1. diphosphorus trisulfide [C2/m], S self-interstitial, under the most favorable growth conditions for the defect: ML-r2SCAN+rVV10 with HSE06 band edges (remark: further charges may be stable) E_form (EF at midgap) 0.86 eV